According to ML-r2SCAN+U, the neutral V$_\text{Mo}$ defect in triclinic mercury(II) molybdate (P-1, triclinic) (Mo-rich limit) has a formation energy of 11.20 eV.
At the ML-r²SCAN level, a neutral Hf vacancy in Hf4Cu4InSn3 (P-43m) (Hf-rich) shows a formation energy of 1.62 eV.
At the ML-r²SCAN level, the neutral V$_\text{Cd}$ defect in orthorhombic BaAg$_{4}$Cd (Cmmm, orthorhombic) (Cd-rich limit) shows a formation energy of 0.97 eV.
At the ML-r²SCAN level, the neutral V$_\text{Ta}$ defect in cubic TiTaFe$_{2}$ (Fm-3m, cubic) (Ta-rich limit) shows a formation energy of 2.82 eV.
According to ML-r²SCAN, the neutral V$_\text{Pd}$ defect in orthorhombic CrPdAs (Pnma, orthorhombic) (Pd-rich limit) has a formation energy of 0.80 eV.
According to ML-r²SCAN, the neutral V$_\text{B}$ defect in rhombohedral Mo$_{6}$CuZn$_{3}$B$_{2}$ (R32, rhombohedral) (B-rich limit) has a formation energy of 2.20 eV.
According to ML-r²SCAN, a neutral Y vacancy in Y3IrSn (Cmcm) (Y-rich) has a formation energy of 2.06 eV.
At the ML-r2SCAN+U level, a neutral O vacancy in ZnFeCrO4 (Imma) (O-rich) shows a formation energy of 4.86 eV.
At the ML-r²SCAN level, a neutral N vacancy in NaGeSiN3 (P21) (N-rich) shows a formation energy of 3.71 eV.
At the ML-r2SCAN+U level, a neutral antimony vacancy in orthorhombic LuSb2O5 (#62) (Sb-rich conditions) shows a formation energy of 3.36 eV.
At the ML-r²SCAN level, the neutral V$_\text{Mn}$ defect in orthorhombic Mn$_{5}$Ga$_{2}$B$_{2}$ (Cmce, orthorhombic) (Mn-rich limit) shows a formation energy of 1.44 eV.
At the ML-r²SCAN level, the neutral V$_\text{S}$ defect in trigonal Ti$_{2}$NS$_{2}$ (P-3m1, trigonal) (S-rich limit) shows a formation energy of 1.98 eV.
According to ML-r²SCAN, the neutral V$_\text{Ti}$ defect in monoclinic Ti$_{2}$NbB$_{6}$ (C2/m, monoclinic) (Ti-rich limit) has a formation energy of 3.99 eV.
At the ML-r2SCAN+rVV10 level, the neutral V$_\text{Ge}$ defect in rhombohedral SiGeS$_{3}$ (R-3, rhombohedral) (Ge-rich limit) shows a formation energy of 1.36 eV.
At the ML-r2SCAN+rVV10 level, the neutral V$_\text{Se}$ defect in orthorhombic Na$_{2}$Pd$_{3}$Se$_{4}$ (Fddd, orthorhombic) (Se-rich limit) shows a formation energy of 2.13 eV.
At the ML-r²SCAN level, the neutral V$_\text{Se}$ defect in monoclinic BiInSe$_{3}$ (P2$_{1}$/m, monoclinic) (Se-rich limit) shows a formation energy of 1.67 eV.
According to ML-r²SCAN, the neutral V$_\text{P}$ defect in filled skutterudite LaFe$_{4}$P$_{12}$ (P-rich limit) has a formation energy of 2.81 eV.
At the ML-r²SCAN level, the neutral V$_\text{N}$ defect in tetragonal Ba$_{2}$CaBe$_{16}$Pt$_{2}$N$_{2}$ (I4$_{1}$md, tetragonal) (N-rich limit) shows a formation energy of 4.04 eV.
At the ML-r2SCAN+rVV10 level, the neutral V$_\text{Cd}$ defect in tetragonal ordered Cd$_{0.5}$Zn$_{0.5}$As$_{2}$ (P4$_{1}$, tetragonal) (Cd-rich limit) shows a formation energy of 2.50 eV.
According to ML-r²SCAN, a neutral La vacancy in La2GdO3 (P-3m1) (La-rich) has a formation energy of 1.44 eV.
According to ML-r²SCAN, the neutral V$_\text{Al}$ defect in hexagonal Y$_{3}$NiAlS$_{7}$ (P6$_{3}$, hexagonal) (Al-rich limit) has a formation energy of 5.96 eV.
At the ML-r²SCAN level, the neutral V$_\text{Ir}$ defect in orthorhombic Sn$_{3}$IrO$_{8}$ (Immm, orthorhombic) (Ir-rich limit) shows a formation energy of 6.07 eV.
At the ML-r²SCAN level, the neutral V$_\text{Gd}$ defect in gadolinium gallium garnet (Gd$_{3}$Ga$_{5}$O$_{12}$) (Gd-rich limit) shows a formation energy of 14.86 eV.
At the ML-r²SCAN level, a neutral O vacancy in MnAs3Pd2O12 (Pm) (O-rich) shows a formation energy of 1.36 eV.